formula & symmetry & theory & hole eff. mass [m0] \\
\hline
SrSn2H6 & C2/c & ML-r²SCAN & 0.7 \\
Rb2TaNbBr12 & P-1 & ML-r2SCAN+U & 3.1 \\
Fr4Pt2I3Br9 & P3m1 & ML-r2SCAN+rVV10 & 2.4 \\
Rh2S2BrCl & Pmm2 & ML-r2SCAN+rVV10 & 0.6 \\